Estimated by a model fitted to DFT

potassium(110) deposited on magnesium titanate (0001) (ilmenite type)
functional: ML-r2SCAN+rVV10
remark: this method failed a lab check: a work of adhesion's change between two substrates
work of separation W$_{sep}$: 1 J m-2

titanium diselenide (0001)/barium carbonate (001) interface
functional: ML-r2SCAN+rVV10
remark: this method failed a lab check: work of separation
work of separation W$_{sep}$: 0.3 J m-2

FeCo(110)/cobalt distannide (110) interface
functional: ML-r2SCAN+rVV10
work of separation W$_{sep}$: 2.9 J m-2

Fm-3m KI(100) on Pca21 HfO2(100)
functional: ML-r2SCAN+rVV10
work of separation W$_{sep}$: 0.5 J m-2

scandium diboride (10$\bar{1}$1)/ytterbium(100) interface
functional: ML-r2SCAN+rVV10
work of separation W$_{sep}$: 2.1 J m-2

titanium(0001) deposited on Si-terminated pentamolybdenum trisilicide (110) (W5Si3 type)
functional: ML-r2SCAN+rVV10
remark: this method has passed no lab check, and failed one on pairs that react
work of separation W$_{sep}$: 4.6 J m-2

R-3m CaGa2As2(11-20) on I4/mmm Ca4Bi2O(001)
functional: ML-r2SCAN+rVV10
work of separation W$_{sep}$: 0.6 J m-2

cadmium tin arsenide (101)/aluminum antimonide (110) interface
functional: ML-r2SCAN+rVV10
work of separation W$_{sep}$: 0.8 J m-2

Fm-3m Co(100) on Pnma PtSi(101)
functional: ML-r2SCAN+rVV10
work of separation W$_{sep}$: 3.7 J m-2

TaRu(101)/Th$_3$Sb$_4$(110) interface
functional: ML-r2SCAN+rVV10
remark: this method failed a lab check: work of separation
work of separation W$_{sep}$: 2.3 J m-2

Fd-3m Si(110) on C2/m MgV2O6(10-1)
functional: ML-r2SCAN+rVV10
work of separation W$_{sep}$: 1.6 J m-2

ditantalum silicide (101)/potassium triselenide (110) interface
functional: ML-r2SCAN+rVV10
remark: this method failed a lab check: work of separation
work of separation W$_{sep}$: 2.3 J m-2